Task: estimate the ML-DFT-r2SCAN result for CaNiGe (space group Pnma).
Answer: shear modulus 39.7 GPa

Task: estimate the ML-r2SCAN+rVV10 result for SbAsO4 (space group P-1).
Answer: shear modulus 24.0 GPa

Task: estimate the ML-DFT-r2SCAN result for Si(PO4)F (space group P-62m).
Answer: shear modulus 61 GPa

Q: What does ML-DFT-r2SCAN give for Y3IrAl3Si2 (space group P-62m)?
A: The shear modulus is 79 GPa.